Task: estimate the ML-r2SCAN+rVV10 result for NiSi$_{2}$(110)/WSi$_{2}$N$_{4}$ monolayer.
Answer: work of adhesion W$_{adh}$ for rigid separation 0.34 J m⁻²

Q: What does ML-r2SCAN+rVV10 give for Rh(111)/MoS$_{2}$ monolayer?
A: The work of adhesion W$_{adh}$ for rigid separation is 1.67 J m⁻².

Task: estimate the ML-r2SCAN+rVV10 result for TiS$_{2}$/GeSe monolayer.
Answer: work of adhesion W$_{adh}$ for rigid separation 0.38 J m⁻²

Q: What does ML-r2SCAN+rVV10 give for NiSi$_{2}$(110)/PtS$_{2}$ monolayer?
A: The work of adhesion W$_{adh}$ for rigid separation is 0.51 J m⁻².

Q: What does ML-r2SCAN+rVV10 give for Re(0001)/PbI$_{2}$ monolayer?
A: The work of adhesion W$_{adh}$ for rigid separation is 0.68 J m⁻².

Q: What does ML-r2SCAN+rVV10 give for monolayer phosphorene on ZrSiSe?
A: The work of adhesion W$_{adh}$ for rigid separation is 0.30 J m⁻².

Task: estimate the ML-r2SCAN+rVV10 result for IrTe$_{2}$/ZrSe$_{2}$ monolayer.
Answer: work of adhesion W$_{adh}$ for rigid separation 0.30 J m⁻²

Q: What does ML-r2SCAN+rVV10 give for NbN(100)/SnO monolayer?
A: The work of adhesion W$_{adh}$ for rigid separation is 1.16 J m⁻².